Surrogate-model predictions

According to surrogate DFT-HSE06, Y on Si's site next to interstitial Cu in alpha-quartz SiO2 [P3221] has a complex binding energy (energy cost of separating the pair) for (Y_{Si}-Cuᵢ)[0] formed from Y_{Si}[-] + Cuᵢ[+] of 1.65 eV.

At the ML-DFT-HSE06 level, W on B's site next to interstitial Cu in h-BN [P63/mmc] shows a complex binding energy (energy cost of separating the pair) for (W_{B}-Cuᵢ)[4+] formed from W_{B}[3+] + Cuᵢ[+] of -1.7 eV.

At the ML-DFT-HSE06 level, the silicon-tungsten pair (Si_{O}–W_{Hf}) in baddeleyite-type hafnia shows a complex binding energy (energy cost of separating the pair) for (Si_{O}-W_{Hf})[2-] formed from Si_{O}[2-] + W_{Hf}[0] of 1.17 eV.

According to estimated DFT-HSE06, Br on O's site next to interstitial Fe in beta-Ga2O3 [C2/m] has a complex binding energy (energy cost of separating the pair) for (Br_{O}-Feᵢ)[3+] formed from Br_{O}[+] + Feᵢ[2+] of -0.77 eV.